Machine-learning estimates, not calculations

Task: estimate the ML-estimated HSE06 result for the Al_{C}–F_{i} center in cubic diamond (carbon).
Answer: binding energy (positive if they attract) (Fermi level at the valence band's top) 2.94 eV

Q: What does estimated HSE06 give for the V_{O}–Cu_{i} center in ferroelectric orthorhombic hafnium dioxide (remark: shallow levels aren't counted)?
A: The transition level above valence band (-2/-3) is 5.46 eV.

Q: What does surrogate HSE06 give for the V_{N}–C_{i} center in gallium(III) nitride (GaN)?
A: The binding energy (positive if they attract) (v_N(+1) + C_i(+2) → v_N–C_i(+3)) is 0.58 eV.

Task: estimate the ML-estimated r2SCAN result for As hopping between interstitial positions in corundum aluminium oxide [R-3c, No. 167] (q = +1).
Answer: migration barrier 2.17 eV

Q: What does ML-predicted HSE06 give for a defect pair of a zinc substitutional on boron and a boron vacancy in h-BN [P6₃/mmc] (remark: shallow levels aren't counted)?
A: The transition level above valence band (-3/-4) is 5.5 eV.

Q: What does estimated HSE06 give for the C_{O}–N_{O} center in cubic yttrium(III) oxide [Ia-3, No. 206]?
A: The binding energy (positive if they attract) (C_O(0) + N_O(-1) → C_O–N_O(-1)) is 0.96 eV.

Q: What does ML-predicted HSE06 give for the C_{Ge}–Zn_{Ge} center in α-quartz germanium oxide [P3121, No. 152]?
A: The binding energy (positive if they attract) (C_Ge(0) + Zn_Ge(-1) → C_Ge–Zn_Ge(-1)) is 0.9 eV.

Q: What does estimated HSE06 give for the S_{O}–Co_{i} center in magnesia (MgO)?
A: The binding energy (positive if they attract) (S_O(0) + Co_i(0) → S_O–Co_i(0)) is 0.35 eV.